Machine-learning estimates for possibly hypothetical materials

Within ML-HSE, the (10-10) face of Sr₂FeO₃Cl [P31c] (from the bulk band edges) is found to have an electron affinity (EA) of 1.74 eV.